1. YBi3 (I4/mmm, tetragonal): ML-r²SCAN+rVV10 ρλ 12.9 ×10⁻¹⁶ Ω m²
2. Gd2V4Ge3As3 (C2/c): ML-r2SCAN ρλ 42.2 ×10⁻¹⁶ Ω m²
3. ordered Zr0.75Ti0.25 (Imm2, orthorhombic): ML-r2SCAN ρλ 14.1 ×10⁻¹⁶ Ω m²
4. Ca6DyAg2MoRhC3 (P4/mmm, tetragonal): ML-r2SCAN ρλ 28.2 ×10⁻¹⁶ Ω m²
5. Zr4RhIr (I422, tetragonal): ML-r2SCAN ρλ 15.6 ×10⁻¹⁶ Ω m²
6. Na2TiAl5Ni6 (P-1, triclinic): ML-r2SCAN ρλ 20.8 ×10⁻¹⁶ Ω m²
7. Y6HgSe4 (Cmcm, orthorhombic): ML-r²SCAN+rVV10 ρλ 29.5 ×10⁻¹⁶ Ω m²
8. Ca2Au5Sn (I4mm, tetragonal): ML-r2SCAN ρλ 18.3 ×10⁻¹⁶ Ω m²